Learned estimates of DFT results

compound & symmetry & functional & result \\
\hline
Ba1 In2 Mg2 & I4/mmm & ML-r2SCAN & resistivity times mean free path along worst axis 19.7 ×10⁻¹⁶ Ω m² \\
Ag1 Au6 Mn1 & Amm2 & ML-r2SCAN & elastic constant (C66) 26.6 GPa \\
Be1 Na1 P1 & P6$_3$/mmc & ML-r2SCAN+rVV10 & cohesive energy 3.40 eV/atom \\
Bi1 F8 Rb3 & I4/mmm & ML-r2SCAN shifted to the HSE06 gap & direct absorption at 589 nm 0.0 per μm \\